MnS(103) surface (space group I-4m2)
functional: ML-r2SCAN
IP: 5.65 eV